fwiw the ML-estimated high-frequency dielectric constant of NiCl is 5.7

In addition, the ML-estimated high-frequency dielectric constant of Cs2Li3Ce4Br17 is 3.02.